Machine-learning estimates, not calculations

CsGeI3(11-20) (R3m) with a GeO2(110) (P42/mnm) overlayer by ML-r2SCAN+rVV10 -> interfacial work of separation 0.4 J m-2
ScAlN2(110) (Pmc21) [wurtzite (10-10)] with a KMgH3(110) (Pm-3m) overlayer by ML-r2SCAN+rVV10 -> interfacial work of separation 1.12 J m-2
PdHg(110) (P4/mmm) with a Sn(110) (I41/amd) overlayer by ML-r2SCAN+rVV10 -> interfacial work of separation 1.68 J m-2
CoF2(100) (P42/mnm) with an YSi2(103) (I41/amd) overlayer by ML-r2SCAN+rVV10 (remark: this method failed a lab check: work of separation) -> interfacial work of separation 1.1 J m-2
Fm-3m ScSb(100) on Fm-3m Cu(111) by ML-r2SCAN+rVV10 -> interfacial work of separation 1.88 J m-2
Fe4N(110) (Pm-3m) with a TmIn3(110) (Pm-3m) overlayer by ML-r2SCAN+rVV10 -> interfacial work of separation 2.81 J m-2
CaSnO3(10-14) (R-3) with a Tm(10-11) (P63/mmc) overlayer by ML-r2SCAN+rVV10 (remark: this method failed a lab check: work of separation) -> interfacial work of separation 3.69 J m-2
Sr3As4(110) (Fdd2) with a PrH2(110) (Fm-3m) overlayer by ML-r2SCAN+rVV10 (remark: this method failed a lab check: work of separation) -> interfacial work of separation 1.09 J m-2